Estimates, from a fitted model

Columns: ML-estimated volume per atom [Å³]; ML-estimated ΔH_f [eV per atom]; ML-estimated hardness [GPa]; ML-estimated shear modulus [GPa]
VGe₃ = 15.74, -0.12, 5.7, 91
GaH4NF4 = 8.73, -1.7, 1.92, 22.1
Gd₂Si₂SnS₉ = 22.7, -1.3, 2.80, 21.1
Mg₂BiVO₆ = 12.87, -2.4, 5.4, 41.5
Gd₃VS₃O₄ = 16.16, -2.9, 5.5, 48.1
TmCe = 32.6, -0.05, 0.433, 18.2
SrTiMoO₆ = 13.41, -2.8, 4.63, 42.8
Ni₂AsRbO₅ = 13.73, -1.6, 4.93, 38.6
Bi₃H₆I₃NOSn = 22.0, -0.40, 1.11, 8.5
BaAgPO₄ [No. 14] = 14.99, -2.5, 3.10, 23.9
NaTeAsO₅ [No. 19] = 14.06, -1.5, 3.54, 26.3
RbBaSb = 44.1, -0.9, 1.20, 9.8
Br3AuB3 = 22.7, -0.20, 1.83, 8.2
Fe₂Ba₂Ti₄S₁₃ = 21.0, -1.5, 2.63, 24.6
Sr₂V₂Mo₃O₁₃ = 14.37, -2.5, 5.3, 28.0
Rb₂Li₂GeSe₄ = 28.1, -1.2, 1.51, 9.9
Ba₃P₃O₂ [No. 62] = 25.1, -1.9, 4.37, 24.5
CuO₉C₄SeCl [No. 14] = 13.75, -1.0, 3.60, 14.0
ZrGePd2 = 16.24, -0.8, 3.82, 37.3
Rb2WI6 = 40.2, -0.9, 0.81, 5.7
CsNd₂CuS₄ = 25.8, -1.9, 2.60, 27.1
KI₂H₄PtO₉ = 12.78, -0.8, 2.08, 16.2
H₄C₄ClF [No. 14] = 11.46, -0.23, 0.95, 4.10
Li₀.₉Zn₀.₁Ge₁.₉₅Ga₀.₀₅N₃ = 11.34, -0.49, 13.4, 88